## rhombohedral AlRbO$_2$ (R-3m), at a temperature of 300 K
ML-r2SCAN results
isotopically pure lattice thermal conductivity: 8 W/(m K)

## triclinic Cs$_2$ZnTe$_4$ (P1), temperature: 300
ML-r2SCAN+rVV10 results
mean lattice thermal conductivity with one isotope of each element at 300 K by the Boltzmann equation in r2SCAN: 0.31 W/(m K)

## Ca5Er3Cd4P3O9 (C2/c)
ML-r2SCAN+rVV10 results
mean lattice thermal conductivity with one isotope of each element at 300 K by the Boltzmann equation in r2SCAN: 2.8 W/(m K)

## Pt31SnS32 (Imm2), at 300 K
ML-r2SCAN+rVV10 results
isotopically pure lattice thermal conductivity: 20 W/(m K)

## Ra2Mo4O9 (P42/m), at 300 K
ML-r2SCAN+U results
isotopically pure lattice thermal conductivity: 5 W/(m K)

## Ge5Se6 (C2/c), temperature: 300
ML-r2SCAN results
mean lattice thermal conductivity with one isotope of each element at 300 K by the Boltzmann equation in r2SCAN: 1.0 W/(m K)

## monoclinic Cu$_3$ZnF$_8$ (Cm), at a temperature of 300 K
ML-r2SCAN+U results
isotopically pure lattice thermal conductivity: 1.7 W/(m K)

## orthorhombic Zn$_3$InAlO$_6$ (Pmmm), at a temperature of 300 K
ML-r2SCAN results
isotopically pure lattice thermal conductivity: 19 W/(m K)

## orthorhombic Cs$_3$SnF$_5$ (Ibam), at a temperature of 300 K
ML-r2SCAN results
isotopically pure lattice thermal conductivity: 0.5 W/(m K)

## cubic Ca$_2$NiPtS$_6$ (P-43m), at a temperature of 300 K
ML-r2SCAN results
isotopically pure lattice thermal conductivity: 1.9 W/(m K)

## tetragonal BaY$_2$MnS$_5$ (I4/mcm), at a temperature of 300 K
ML-r2SCAN results
isotopically pure lattice thermal conductivity: 1.3 W/(m K)

## triclinic LiCdBO$_3$ (P-1)
ML-r2SCAN results
mean lattice thermal conductivity with one isotope of each element at 300 K by the Boltzmann equation in r2SCAN: 6 W/(m K)

## orthorhombic FeSbO$_3$ (Pmma), at a temperature of 300 K
ML-r2SCAN+U results
isotopically pure lattice thermal conductivity: 4 W/(m K)

## PdZrO3 (R3c), at 300 K
ML-r2SCAN+U results
isotopically pure lattice thermal conductivity: 9 W/(m K)

## monoclinic Na$_2$SnTe$_4$ (P2$_1$/c)
ML-r2SCAN results
mean lattice thermal conductivity with one isotope of each element at 300 K by the Boltzmann equation in r2SCAN: 0.3 W/(m K)

## triclinic Zn$_5$Al$_4$S$_{11}$ (P1), at a temperature of 300 K
ML-r2SCAN results
isotopically pure lattice thermal conductivity: 10 W/(m K)

## monoclinic Mg$_2$NiO$_3$ (C2/m), at a temperature of 300 K
ML-r2SCAN+U results
isotopically pure lattice thermal conductivity: 26 W/(m K)

## triclinic Cu$_2$ZnSnSeS$_3$ (P1), at a temperature of 300 K
ML-r2SCAN results
isotopically pure lattice thermal conductivity: 8 W/(m K)

## monoclinic As$_2$Te$_3$ (P2$_1$/c)
ML-r2SCAN+rVV10 results
mean lattice thermal conductivity with one isotope of each element at 300 K by the Boltzmann equation in r2SCAN: 1.4 W/(m K)

## tetragonal La$_4$Au$_2$O$_9$ (P-42$_1$c), at a temperature of 300 K
ML-r2SCAN results
isotopically pure lattice thermal conductivity: 4 W/(m K)

## monoclinic TlNbP$_2$S$_6$ (P2$_1$), at a temperature of 300 K
ML-r2SCAN+rVV10 results
isotopically pure lattice thermal conductivity: 0.7 W/(m K)

## rhombohedral Zr$_6$CBr$_{12}$ (R-3)
ML-r2SCAN results
mean lattice thermal conductivity with one isotope of each element at 300 K by the Boltzmann equation in r2SCAN: 1.0 W/(m K)

## RbMoSbSe6 (Fdd2), temperature: 300
ML-r2SCAN results
mean lattice thermal conductivity with one isotope of each element at 300 K by the Boltzmann equation in r2SCAN: 0.4 W/(m K)

## orthorhombic SrLaAgS$_3$ (Cmcm), at a temperature of 300 K
ML-r2SCAN results
isotopically pure lattice thermal conductivity: 1.2 W/(m K)

## orthorhombic Cu$_3$TaO$_6$ (Cmc2$_1$), at a temperature of 300 K
ML-r2SCAN results
isotopically pure lattice thermal conductivity: 1.9 W/(m K)

## monoclinic LaOF (Cc), at a temperature of 300 K
ML-r2SCAN results
isotopically pure lattice thermal conductivity: 4 W/(m K)

## triclinic Co$_2$NiAlSe$_2$As$_2$ (P1), at a temperature of 300 K
ML-r2SCAN results
isotopically pure lattice thermal conductivity: 8 W/(m K)

## tetragonal AgPIn$_2$Se$_4$ (I-4), at a temperature of 300 K
ML-r2SCAN results
isotopically pure lattice thermal conductivity: 0.8 W/(m K)

## monoclinic Mg$_2$Li$_3$O$_8$ (C2/m), at a temperature of 300 K
ML-r2SCAN+U results
isotopically pure lattice thermal conductivity: 7 W/(m K)

## cubic TiCoRuAl (F-43m), at a temperature of 300 K
ML-r2SCAN results
isotopically pure lattice thermal conductivity: 48 W/(m K)

## rhombohedral CaLaAsSe (R3m), at a temperature of 300 K
ML-r2SCAN+rVV10 results
isotopically pure lattice thermal conductivity: 7 W/(m K)

## rhombohedral K$_2$GeTe$_3$O$_{12}$ (R-3m), temperature: 300
ML-r2SCAN results
mean lattice thermal conductivity with one isotope of each element at 300 K by the Boltzmann equation in r2SCAN: 3.2 W/(m K)